Estimated by a model fitted to DFT

| Crystal | Method | Remark | W$_{sep}$ [J/m2] |
|---|---|---|---|
| CuPd(110) in contact with paratellurite-type TeO$_2$(101) | ML-predicted r2SCAN+rVV10 | this method failed a lab check: a work of adhesion's change between two substrates | 0.96 |
| ScSb(100)/As$_2$S$_3$(010) interface | ML-predicted r2SCAN+rVV10 | this method failed a lab check: work of separation | 0.31 |
| ScAl$_3$(100)/SrSe(100) interface | ML-predicted r2SCAN+rVV10 | this method failed a lab check: work of separation | 0.5 |
| BaSnO$_3$(110)/Mg$_2$GeO$_4$(110) interface | ML-predicted r2SCAN+rVV10 | - | 3.29 |
| VH$_2$(110)/V$_3$B$_2$(201) interface | ML-predicted r2SCAN+rVV10 | - | 4.31 |
| ScAlCO(01$\bar{1}$2)/ThSiO$_4$(110) interface | ML-predicted r2SCAN+rVV10 | - | 0.98 |
| Tc(0001)/PdCoO$_2$(0001) interface | ML-predicted r2SCAN+rVV10 | - | 5.98 |
| BaSnO$_3$(110)/GaAs(110) interface | ML-predicted r2SCAN+rVV10 | - | 1.44 |
| Fm-3m NbN(100) on C2/m Nb6C5(021) | ML-predicted r2SCAN+rVV10 | - | 2.2 |
| hexagonal NbN(10$\bar{1}$0)/SrF$_2$(111) interface | ML-predicted r2SCAN+rVV10 | this method failed a lab check: work of separation | 0.53 |
| Cu(111) in contact with Si-terminated FeSi-type CoSi(111) | ML-predicted r2SCAN+rVV10 | this method has passed no lab check, and failed one on pairs that react | 3.19 |
| Co$_2$FeAl(110)/HgPo(110) interface | ML-predicted r2SCAN+rVV10 | - | 2 |
| Ta$_5$Si$_3$(101)/WSe$_2$(0001) interface | ML-predicted r2SCAN+rVV10 | this method failed a lab check: work of separation | 0.99 |
| MgSiAs$_2$(001)/tetragonal PbTiO$_3$(210) interface | ML-predicted r2SCAN+rVV10 | - | 1.31 |
| NiSb(10$\bar{1}$1)/TaON(111) interface | ML-predicted r2SCAN+rVV10 | this method failed a lab check: work of separation | 1.38 |
| NbAs$_2$(20$\bar{1}$)/Nd$_2$O$_3$(0001) interface | ML-predicted r2SCAN+rVV10 | this method failed a lab check: work of separation | 1.1 |
| P4/nmm TaMoN(001) on Pm-3m Cu3Au(100) | ML-predicted r2SCAN+rVV10 | - | 2.04 |
| NbTe$_2$(20$\bar{1}$)/Bi$_2$Te$_2$Se(0001) interface | ML-predicted r2SCAN+rVV10 | this method failed a lab check: work of separation | 0.28 |
| YCuO$_2$(11$\bar{2}$2)/PbS(100) interface | ML-predicted r2SCAN+rVV10 | - | 0.84 |
| I-42d AgGaS2(101) on Pa-3 PtAs2(100) | ML-predicted r2SCAN+rVV10 | - | 0.91 |
| BP(110)/Sr$_2$Nb$_2$O$_7$(010) interface | ML-predicted r2SCAN+rVV10 | - | 0.44 |
| P63/mmc RhTe(10-11) on P-3m1 BaMg2As2(0001) | ML-predicted r2SCAN+rVV10 | this method failed a lab check: work of separation | 1.31 |
| Pnma ZrGe(001) on Fm-3m K2PdCl6(111) | ML-predicted r2SCAN+rVV10 | this method failed a lab check: work of separation | 1.52 |
| P-6m2 WC(10-10) on I4/mcm KInTe2(100) | ML-predicted r2SCAN+rVV10 | this method failed a lab check: work of separation | 0.69 |
| IrGe(011)/Nb(110) interface | ML-predicted r2SCAN+rVV10 | - | 4.11 |
| Ho(10$\bar{1}$0)/Cu$_3$Au(100) interface | ML-predicted r2SCAN+rVV10 | - | 3.21 |
| Ta$_2$C(10$\bar{1}$0)/Ru(10$\bar{1}$0) interface | ML-predicted r2SCAN+rVV10 | - | 6.52 |
| PdSb$_2$(110)/YAg(110) interface | ML-predicted r2SCAN+rVV10 | - | 2.57 |
| Sb(0001) on Sc-ended ScB2(11−21) (aluminium diboride structure) | ML-predicted r2SCAN+rVV10 | this method has passed no lab check, and failed one on pairs that react | 1.36 |
| Ru$_5$Si$_3$(010)/HfIr$_3$(100) interface | ML-predicted r2SCAN+rVV10 | - | 5.02 |
| Nb$_3$Sn(111)/TiRe(111) interface | ML-predicted r2SCAN+rVV10 | - | 6.21 |
| F-43m InP(110) on Fm-3m Rb2Se(110) | ML-predicted r2SCAN+rVV10 | - | 0.62 |